Properties predicted by machine learning for known or invented materials:

ML-hybrid DFT (HSE06) predicts that the potassium sodium gallium telluride KNa3Ga4Te8 in C2 has an estimated E_gap of 2.08 eV.

ML-hybrid DFT (HSE06) predicts that Ge3Se2S in C2/m has an estimated E_gap of 0.09 eV.